According to ML-r2SCAN meta-GGA, LaNiRhB2 in F222 has a predicted electronic band gap of 0.00 eV.
According to ML-r2SCAN+rVV10, melt-quenched amorphous Sb73Se27 (remark: a learned potential made the glass) has a formation energy of 0.01 eV per atom.
According to ML-r2SCAN meta-GGA, Pt7Cu in contact with CdSe(0001) has an interface energy per unit area of 0.86 J/m^2.
At the ML-r2SCAN meta-GGA level, orthorhombic In2Mg5 in Ibam (remark: without LO-TO splitting) shows a highest Γ-point phonon frequency of 266 cm^-1.